# A fitted model's guesses for possibly hypothetical materials

Compound  Symmetry  System  Functional  Remark  E_form (E_F at midgap) [eV]
In₂GaO₅  No. 15  Hᵢ center, under the most favorable growth conditions for the defect  ML-r²SCAN+rVV10 with HSE06 band edges  further charges may be stable  -0.49